Values estimated by a neural network for known or invented materials (not first-principles results)

CoLiPO4 (C2/c, #15), at T = 300 K / ML-r2SCAN+U / four-phonon percentage of the total scattering rate of heat-carrying phonons 8.0
P2TeS2 (C2/m, #12), at T = 300 K / ML-r2SCAN+rVV10 / four-phonon percentage of the total scattering rate of heat-carrying phonons 12.2
Sr6DyInB6O18 (R-3, #148), at T = 300 K / ML-DFT (r2SCAN) / four-phonon percentage of the total scattering rate of heat-carrying phonons 10.5
Ni7GeO12 (R3, #146), at T = 300 K / ML-r2SCAN+U / four-phonon percentage of the total scattering rate of heat-carrying phonons 2.31